* P63/mmc C(0001) on P4/mmm FePt(101): ML-r2SCAN+rVV10 (remark: this method failed a lab check) work of separation 0.48 J/m²
* Fm-3m Rh(110) on Cm ScAl3N4(010) [wurtzite (11-20)]: ML-r2SCAN+rVV10 (remark: this method failed a lab check) work of separation 2.50 J/m²
* CaCd₂As₂(0001) [P3̄m1] on WO₃(001) [P4/nmm]: ML-r2SCAN+rVV10 (remark: this method failed a lab check) work of separation 0.58 J/m²
* HfO₂(110) [Fm3̄m] on AlInP₂(100) [P4̄m2] [zincblende (110)]: ML-r2SCAN+rVV10 (remark: this method failed a lab check) work of separation 1.33 J/m²
* NbN(101̄0) [P6̄m2] on BaTiSi₃O₉(112̄0) [P6̄c2]: ML-r2SCAN+rVV10 (remark: this method failed a lab check) work of separation 0.90 J/m²
* TaN(101̄0) [P6̄2m] on RbH(100) [Fm3̄m]: ML-r2SCAN+rVV10 (remark: this method failed a lab check) work of separation 1.60 J/m²
* SrIn₂P₂(101̄0) [P6₃/mmc] on NaCl(100) [Fm3̄m]: ML-r2SCAN+rVV10 (remark: this method failed a lab check) work of separation 0.25 J/m²
* AgCoO₂(101̄0) [P6₃/mmc] on TiPtSn(110) [F4̄3m]: ML-r2SCAN+rVV10 (remark: this method failed a lab check) work of separation 2.29 J/m²
* NaH(100) [Fm3̄m] on SrZn₂As₂(101̄1) [P3̄m1]: ML-r2SCAN+rVV10 (remark: this method failed a lab check) work of separation 0.54 J/m²
* Gd₃GaO₆(110) [Cmc2₁] on Cu₂O(111) [Pn3̄m]: ML-r2SCAN+rVV10 (remark: this method failed a lab check) work of separation 1.40 J/m²
* Fe(110) [Im3̄m] on Nd₂O₂Se(011̄1) [P3̄m1]: ML-r2SCAN+rVV10 (remark: this method failed a lab check) work of separation 1.49 J/m²
* Pd₃Te₂(110) [Cmcm] on CaO(100) [Fm3̄m], fit 2: ML-r2SCAN+rVV10 (remark: this method failed a lab check) work of separation 0.78 J/m²
* MgB₇(011) [Imma] on SnS(100) [Pnma]: ML-r2SCAN+rVV10 (remark: this method failed a lab check) work of separation 1.12 J/m²
* P-3m1 Ge2Sb2Te5(0001) on Ia-3 In2O3(100): ML-r2SCAN+rVV10 (remark: this method failed a lab check) work of separation 0.84 J/m²
* LiF(100) [Fm3̄m] on GaSb(100) [F4̄3m]: ML-r2SCAN+rVV10 (remark: this method failed a lab check) work of separation 0.23 J/m²
* F-43m InSb(110) on Pnma CaSc2O4(001), fit 2: ML-r2SCAN+rVV10 (remark: this method failed a lab check) work of separation 0.53 J/m²
* P-62m Pt2Ge(10-10) on P-3m1 PtS2(0001): ML-r2SCAN+rVV10 (remark: this method failed a lab check) work of separation 1.10 J/m²
* RbH(100) [Fm3̄m] on GdNbO₄(110) [C2/c]: ML-r2SCAN+rVV10 (remark: this method failed a lab check) work of separation 0.92 J/m²
* CaO(100) [Fm3̄m] on Cu(111) [Fm3̄m]: ML-r2SCAN+rVV10 (remark: this method failed a lab check) work of separation 1.01 J/m²
* ZrRh₃(110) [Pm3̄m] on AgAlSe₂(110) [I4̄2d]: ML-r2SCAN+rVV10 (remark: this method failed a lab check) work of separation 2.52 J/m²
* R-3m CuCrO2(1-102) on I4/m Hf5Te4(110): ML-r2SCAN+rVV10 (remark: this method failed a lab check) work of separation 1.19 J/m²
* ZrGeTe₄(010) [Cmc2₁] on LaSeF(101̄2) [P6₃/mmc]: ML-r2SCAN+rVV10 (remark: this method failed a lab check) work of separation 0.40 J/m²
* MoP₂(010) [Cmc2₁] on Si(110) [Fd3̄m], fit 2: ML-r2SCAN+rVV10 (remark: this method failed a lab check) work of separation 1.92 J/m²
* Fm-3m Ba2MgWO6(100) on P6/mmm ZrB2(11-20), fit 3: ML-r2SCAN+rVV10 (remark: this method failed a lab check) work of separation 2.43 J/m²
* Sc₂O₃(110) [Ia3̄] on ZnSe(110) [F4̄3m]: ML-r2SCAN+rVV10 (remark: this method failed a lab check) work of separation 0.72 J/m²
* ScPtSb(110) [F4̄3m] on RbLuS₂(101̄4) [R3̄m]: ML-r2SCAN+rVV10 (remark: this method failed a lab check) work of separation 0.78 J/m²
* TiAl(101) [P4/mmm] on SiO₂(101) [P4₁2₁2]: ML-r2SCAN+rVV10 (remark: this method failed a lab check) work of separation 2.69 J/m²
* SrMg(110) [Pm3̄m] on Ti₂AlN(101̄0) [P6₃/mmc]: ML-r2SCAN+rVV10 (remark: this method failed a lab check) work of separation 1.37 J/m²
* R-3c LaAlO3(11-20) on P42/mnm NiF2(100): ML-r2SCAN+rVV10 (remark: this method failed a lab check) work of separation 1.96 J/m²
* KF(100) [Fm3̄m] on MoS₂(0001) [R3m]: ML-r2SCAN+rVV10 (remark: this method failed a lab check) work of separation 0.25 J/m²
* CdS(100) [F4̄3m] on CuAlS₂(101) [I4̄2d], fit 2: ML-r2SCAN+rVV10 (remark: this method failed a lab check) work of separation 0.87 J/m²
* I4/mmm MoSi2(110) on P3221 SiO2(01-11): ML-r2SCAN+rVV10 (remark: this method failed a lab check) work of separation 1.45 J/m²